Values estimated by a neural network for possibly hypothetical materials (not calculations)

When P_S in MgCa2S3 in C2/m (at the allowed chemical potentials that minimize its formation energy) is calculated with ML-r2SCAN with HSE06 band edges (remark: further charges may be stable), the formation energy (EF = Eg/2) is 0.95 eV.